Estimated by a model fitted to DFT

Q: What does ML-estimated HSE06 give for a Cr interstitial beside Bi substituting for Si in silicon?
A: The charge-neutral pair binding energy is 0.26 eV.